compound	space group	theory	predicted band gap Eg [eV]
cobalt ytterbium vanadium oxide (Co3Yb3V2O16)	P1, triclinic	ML-HSE	2.34
chromium tantalum nitride (CrTaN2)	R-3m, rhombohedral	ML-HSE	0.00
cesium cadmium aluminum telluride (CsCdAlTe3)	Cc, monoclinic	an ML model of an optimally tuned hybrid with spin-orbit coupling	3.02
Cu2 Sc1 Se1 Te2	C2/m, monoclinic	ML-HSE	0.00
Ca3 Co1 O9 Sb2	P-3m1, trigonal	ML-HSE	1.86
calcium magnesium zinc oxide (Ca3Mg2Zn4O9)	P1, triclinic	ML-HSE	3.70
SrIr2As2	P3221	ML-HSE	0.58
BaMg2Se3	Immm	ML-HSE	2.43